Values estimated by a neural network for real and hypothetical materials (not calculations):

We ran ML-DFT (r2SCAN) on CoGe3O6 (Cmmm) and found that its Frohlich coupling strength for holes is 2.98.